Machine-learning estimates, not calculations

Q: What does ML-predicted HSE06 give for Lu on Hf's site next to interstitial Cu in Hf0.5Zr0.5O2 in hafnia's polar orthorhombic form, with Hf and Zr in alternate (001) planes (remark: shallow levels aren't counted)?
A: The ε(+2/+1) referenced to the valence band edge is 0.68 eV.

Q: What does estimated HSE06 give for Li at a site normally held by Mg immediately neighbouring Sr substituting for Mg in rock-salt MgO (remark: shallow levels aren't counted)?
A: The energy of the +2/+1 transition above the valence band top is 0.01 eV.

Task: estimate the ML-HSE06 result for C on the Hf sublattice with the I-on-O substitution as its nearest neighbour in monoclinic HfO2 (remark: shallow levels aren't counted).
Answer: ε(-1/-3) referenced to the valence band edge 4.65 eV

Q: What does ML-predicted HSE06 give for Ga on Ge's site next to Sc on Ge's site in rutile GeO2 (remark: shallow levels aren't counted)?
A: The E(0/-1) − E_VBM is 0.67 eV.

Q: What does surrogate HSE06 give for Hf on Zr's site next to La on Si's site in zircon (ZrSiO4) (remark: shallow levels aren't counted)?
A: The 0/-1 level, VBM-referenced is 1.42 eV.

Q: What does ML-estimated HSE06 give for Ga on N's site next to Mg on Si's site in beta-Si3N4 (P63/m) (remark: shallow levels aren't counted)?
A: The location of ε(+3/+2) above the valence band edge is 0.51 eV.

Q: What does ML-predicted HSE06 give for substitutional Ga on the Si site directly beside Sc occupying one Si site in alpha-quartz SiO2 (P3221) (remark: shallow levels aren't counted)?
A: The +1/0 thermodynamic level (from VBM) is 0.53 eV.

Q: What does surrogate HSE06 give for Sc at a Ga site beside Mo substituting for Ga in wurtzite GaN (remark: shallow levels aren't counted)?
A: The +3/+2 charge-state transition energy above the VBM is 0.81 eV.

Task: estimate the surrogate HSE06 result for the Y_Al-Zr_Al complex in α-Al2O3 (remark: shallow levels aren't counted).
Answer: transition level above valence band (+2/+1) 0.13 eV

Task: estimate the ML-predicted HSE06 result for Se replacing a W atom next to Ti replacing a W atom in 2H-WSe2 (remark: shallow levels aren't counted).
Answer: transition level above valence band (0/-1) 0.18 eV

Q: What does estimated HSE06 give for interstitial Be and a single N atom replacing O on neighbouring sites in wurtzite BeO (P63mc) (remark: shallow levels aren't counted)?
A: The position of the +2/+1 level above the VBM is 0.28 eV.

Task: estimate the ML-predicted HSE06 result for N on the C sublattice directly beside Sc substituting for C in 4H-SiC (P63mc) (remark: shallow levels aren't counted).
Answer: +2/+1 ionization level above the VBM 0.77 eV

Q: What does ML-HSE06 give for Ca on the Sn sublattice paired with substitutional P on the O site at nearest-neighbour distance in rutile SnO2 (remark: shallow levels aren't counted)?
A: The +1/-1 level relative to the VBM is 2.6 eV.

Q: What does surrogate HSE06 give for the Li_Ga-Te_As complex in zinc-blende GaAs (F-43m) (remark: shallow levels aren't counted)?
A: The ε(0/-1) referenced to the valence band edge is 0.07 eV.

Task: estimate the ML-HSE06 result for Te on S's site next to a vacancy of Mo in bulk 2H-MoS2 (remark: shallow levels aren't counted).
Answer: -1/-2 thermodynamic level (from VBM) 0.79 eV

Q: What does ML-predicted HSE06 give for Ge occupying one Al site paired with a single Zn atom replacing La at nearest-neighbour distance in rhombohedral LaAlO3 (R-3c) (remark: shallow levels aren't counted)?
A: The +1/0 level relative to the VBM is 0.41 eV.

Task: estimate the estimated HSE06 result for the first-neighbour pair formed by the Si_C substitutional defect and one B atom in place of a host C atom in cubic diamond (C) (remark: shallow levels aren't counted).
Answer: 0/-1 thermodynamic level (from VBM) 1.66 eV

Q: What does estimated HSE06 give for the Nb_Cu substitutional defect with Mo occupying one Cu site as its nearest neighbour in Cu2O (Pn-3m) (remark: shallow levels aren't counted)?
A: The ε(+3/+2) − E_V is 0.4 eV.

Task: estimate the estimated HSE06 result for a complex of B replacing an In atom and an extra, interstitial N atom in zinc-blende InP (remark: shallow levels aren't counted).
Answer: transition level for 0/-1 relative to the VBM 0.97 eV

Q: What does ML-predicted HSE06 give for a S_O substitution next to a S_O substitution in hafnon (HfSiO4) (remark: shallow levels aren't counted)?
A: The ε(0/-2) above the valence band maximum is 6.71 eV.

Task: estimate the ML-predicted HSE06 result for the Pd_Si substitutional defect and an extra O atom between lattice sites side by side in silicon (remark: shallow levels aren't counted).
Answer: position of the +1/0 level above the VBM 0.14 eV

Q: What does ML-HSE06 give for a single Sb atom replacing Zr and the Sb_Zr substitutional defect side by side in monoclinic ZrO2 (P21/c) (remark: shallow levels aren't counted)?
A: The 0/-2 charge-state transition energy above the VBM is 3.76 eV.

Q: What does surrogate HSE06 give for a single S atom replacing O and the Li-on-Ti substitution on neighbouring sites in anatase TiO2 (remark: shallow levels aren't counted)?
A: The +3/+1 level relative to the VBM is 2.25 eV.

Q: What does ML-predicted HSE06 give for a nearest-neighbor pair of nitrogen replacing an oxygen atom and substitutional lanthanum on the scandium sublattice in bixbyite Sc2O3 (remark: shallow levels aren't counted)?
A: The location of ε(0/-1) above the valence band edge is 2.3 eV.